formula	symmetry	case	theory	remark	result
LaBi3O4I4	No. 38	-	ML-r²SCAN+rVV10	-	electron density of states mass 0.43 m_e
Cs3Cd2PaS6	No. 12	-	ML-r²SCAN shifted to the HSE06 gap	-	onset of direct absorption at 1 per μm 3.30 eV
Nb3O7F	No. 65	(100) face	ML-r2SCAN	-	estimated gap at face 1.70 eV
Y2VCrBPd	No. 139	(101) face	ML-r2SCAN	-	tensile surface stress averaged over directions 1.07 N/m
FeSbO3	No. 160	-	ML-r²SCAN+U and HSE06	-	highest polar longitudinal frequency 737 cm-1
Y8PdRh4Au7	C2	-	ML-r2SCAN	-	interband ε2 (0.75 eV) 46.2
Y4CuSb4S4	No. 62	-	ML-r²SCAN+rVV10	-	lowest plasma frequency 0.44 eV
Ba3Cd7Sb6P2	No. 5	-	ML-r²SCAN+rVV10	-	estimated least direct gap 0.58 eV
Ra4La2RuSbO12	No. 12	-	ML-HSE06	-	birefringence 0.020
Cu4RhLa	F-43m	-	ML-r2SCAN	-	lowest plasmon 10.3 eV
Ag2HgSiTe2Se2	No. 5	silicon vacancy (V_Si), at the chemical potential limit most favorable to the defect	ML-r²SCAN+rVV10 with HSE06 band edges	further charges may be stable	formation energy with Fermi level at valence band top (charge +1) 1.49 eV
Ti2Ga2Ge	Cmc21	-	ML-r2SCAN	-	reflectance (550 nm) 50.4 %
BaPt4In4	No. 137	-	ML-r2SCAN	-	permittivity at 633 nm (ε1) -7.8
Sr2Lu3CrO8	No. 166	-	ML-r²SCAN+U	-	distance to the next conduction band of its spin 0.15 eV
YPtAuAl2	No. 119	-	ML-r2SCAN	-	elastic constant (C66) 31.9 GPa
Na3In3(GaO3)4	P63mc	-	ML-r2SCAN	-	estimated least direct gap 2.37 eV
Cd2SnGeAs4	No. 82	temperature: 300 K	ML-r²SCAN+rVV10	-	median free path (heat carriers) 222 nm
Er2S3	No. 62	-	ML-r2SCAN	-	distance to the next conduction band 0.81 eV
Li4Ba3Sn8	No. 12	-	ML-r2SCAN	-	rms Fermi velocity 4.40 ×10⁵ m/s
Fr4ZnCd3Po4O2	No. 2	-	ML-HSE06	-	estimated band gap with spin-orbit coupling 0.91 eV
Sc2NiB2	No. 127	-	ML-r2SCAN	-	sunlight absorbed by an opaque piece 46.8 %
InHf2(PO4)3	No. 167	-	ML-r2SCAN	-	zero point energy 86 meV/atom
Na5H29Cl2O24	P-1	-	ML-r²SCAN+rVV10	-	elastic constant (C12) 15 GPa
TbMo9Si4	I4/mcm	-	ML-r2SCAN	-	interband ε2 (1.5 eV) 33.6